Estimated by a model fitted to DFT

3C-SiC (F-43m), Ru on C's site next to Zn on C's site by ML-predicted DFT-HSE06 -> Eb for Ru_{C}²⁺ + Zn_{C}⁰ → (Ru_{C}-Zn_{C})²⁺ (isolated defects minus complex) 2.44 eV
α-quartz SiO₂ (P3₂21), (Lu_{Si}–Hf_{Si}) defect complex by ML-estimated DFT-HSE06 -> Eb for Hf_{Si}⁰ + Lu_{Si}⁰ → (Hf_{Si}-Lu_{Si})⁰ (isolated defects minus complex) 0.38 eV
HfZrO4 (Pc), Mn on Hf's site next to Zn on Hf's site, an ordered alloy by ML-predicted DFT-HSE06 (remark: shallow levels aren't counted) -> (4-/5-) transition level above the valence band 5.08 eV
MgO (magnesium oxide), (Y_{Mg}–Sr_{Mg}) defect complex by ML-estimated DFT-HSE06 (remark: shallow levels aren't counted) -> (0/-) acceptor level above the valence band 6.39 eV